ML estimates for real and hypothetical materials.

Compound  Space group  System  Method  Remark  Result
Re(0001) in contact with LaPO4(010)  -  -  ML-r²SCAN+rVV10  this method failed a lab check  work of adhesion (at most twice the metal's surface energy) 0.79 J/m²
CaBiO2Br  P21/m  -  ML-DFT-r2SCAN  -  cohesive energy 4.37 eV/atom
Ba3CoRhO6  C2/c  at 300 K  ML-r²SCAN+U  -  median free path (heat carriers) 18.0 nm
Sr3CuSn2  Pnma  -  ML-DFT-r2SCAN  -  spin polarisation at Fermi level -16 %
RuPt3  P-6m2  -  ML-DFT-r2SCAN  -  plasmonic quality −ε1/ε2 at 633 nm 0.90
Ga12Pt5Rh15(110)  Pbcn  -  ML-DFT-r2SCAN  -  tensile surface stress averaged over directions 2.82 N/m
SrSbAsO6  P312  -  ML-DFT-r2SCAN  -  isochoric specific heat at 298 K 0.425 J/(g K)
SrAl2Ga3Ge4  Pbcm  -  ML-DFT-r2SCAN  -  permittivity at 633 nm (ε2) 30.1
ScTlAl2  P-62m  -  ML-DFT-r2SCAN  -  width of hyperbolic range 0.000 eV
Cu3Cd(OH)6Cl2  R-3m  -  ML-DFT-r2SCAN  -  longitudinal sound speed 4.76 km/s
Sr3Pd2Ge  R-3c  -  ML-DFT-r2SCAN  -  width of hyperbolic range 0.000 eV
Hf2ZnMoPt12  Pmmn  -  ML-DFT-r2SCAN  -  resistivity times mean free path 25.3 ×10⁻¹⁶ Ω m²